Estimates, from a fitted model

Columns: ML-estimated band gap [electronvolts]; ML-estimated enthalpy of formation from the elements [eV/atom]; ML-estimated highest zone-center phonon frequency [cm⁻¹]
Na$_{2}$Sr$_{0.75}$Ca$_{0.25}$GeS$_{4}$ is 3.7 -1.39 424
Y$_{0.05}$Dy$_{0.95}$ClO is 5.7 -3.44 521
Ca0.5Cd0.5HCl is 4.3 -1.23 1128
Cr$_{6}$In$_{32}$S$_{21}$ is 0.8 -0.50 309
EuScCuO$_{3}$ is 2.2 -2.93 613
Na3Cr2As3S12 is 1.5 -0.64 450
Y2HfSe5 is 0.9 -1.88 238
La$_{4}$In$_{0.95}$Ga$_{0.05}$SbTe$_{9}$ is 0.61 -1.30 181
Na$_{2}$Ge is 0.74 -0.18 246
Te0.05Ti0.95O2 is 3.1 -3.17 846
Ga$_{0.68}$In$_{0.32}$As$_{0.5}$P$_{0.5}$ is 1.7 -0.43 356
CsMgP3O6 is 6.2 -2.44 1116
KSb$_{4}$Te$_{6}$ is 0.52 -0.27 163
Ba$_{0.66}$Pb$_{0.34}$HfO$_{3}$ is 4.1 -3.36 746
Ca$_{4}$Ta$_{2}$V$_{2}$CuO$_{15}$ is 2.5 -2.93 933
Hf$_{0.05}$C$_{0.95}$N is 4.0 0.30 2035
CdSiAg2Se4 is 2.0 -0.43 425
Ca2BaAs2 (P-3m1) is 1.8 -1.35 206
Al0.1In0.9Sb is 0.40 -0.16 282
CoGe$_{3}$P$_{3}$ is 0.9 -0.25 395
La$_{4}$Se$_{3}$N$_{2}$ is 1.9 -2.09 433
Sr3KNbO6 is 4.0 -3.00 751
Ba3CdSe4 is 2.7 -1.92 171
CsBiO$_{2}$ is 2.9 -1.44 577